Neural-network predictions:

ML-DFT-r2SCAN run on hexagonal O7Re5 (space group P6_3/mmc) finished: B0 = 217 GPa
ML-r2SCAN+rVV10 run on rhombohedral Rb4S4Si (space group R-3) finished: hole mass = 10 m_0
ML-r2SCAN+rVV10 run on glassy (SnO2)0.53(GeO2)0.199(Al2O3)0.105(WO3)0.166 (remark: a learned potential made the glass) finished: formation energy relative to the pure elements = -2.0 eV atom⁻¹
ML-r2SCAN with HSE06 band edges run on Yb on ZnO(000-1) (remark: this method failed a lab check) finished: Schottky barrier Φn = -0.2 eV
ML-DFT-r2SCAN run on triclinic AgFRaS (space group P-1) finished: hole mass = 1.4 m_0
ML-r2SCAN+rVV10 run on glassy (MgO)0.79(TiO2)0.103(ZrO2)0.082(B2O3)0.026 (remark: a learned potential made the glass) finished: mass per unit volume = 3.3 g cm⁻³
ML-DFT-r2SCAN run on triclinic AgGa2Sr (100) (space group P1) finished: workfunction = 3.4 eV
ML-r2SCANh run on tetragonal Al4S3SeTe2 (space group I4_1md) (remark: without LO-TO splitting) finished: highest Γ-point phonon frequency = 501 cm-1
ML-r2SCAN+rVV10 run on orthorhombic AlBiTe3 (space group Ama2) finished: estimated band gap = 1.2 eV
ML-r2SCAN+rVV10 with HSE06 band edges run on Fm-3m ScS(100)/Pmc2_1 AlGaN2(010) [wurtzite (10-10)] interface, lattice match 3 (remark: this method failed a lab check) finished: Schottky barrier Φn = 1.7 eV
ML-DFT-r2SCAN run on bcc Mo, isolated Se solute atom finished: solution energy E_sol (elemental solute reference) = 1.5 eV
ML-r2SCAN on a learned potential's paths run on PdSiSe3 (space group C2/m), Si migration by the vacancy mechanism, charge: 1, path: the easiest finished: migration barrier Em = 1.2 eV